Properties predicted by machine learning for real and hypothetical materials (not simulated directly):

[ML-HSE06+SOC] GaAs₀.₈₁₂₅P₀.₁₈₇₅/InP, (001) orientation, at the in-plane lattice constant of GaP₀.₇₅Sb₀.₂₅ (remark: this method failed a lab check): electron barrier from the first layer into the second = -0.28 eV
[ML-HSE06+SOC] In₀.₆₂₅Ga₀.₃₇₅As₀.₆₈₇₅P₀.₃₁₂₅/In₀.₅₆₂₅Al₀.₄₃₇₅As₀.₅₆₂₅P₀.₄₃₇₅, (001) orientation, at the in-plane lattice constant of In₀.₃₇₅Ga₀.₆₂₅As (remark: this method failed a lab check): electron barrier from the first layer into the second = 0.55 eV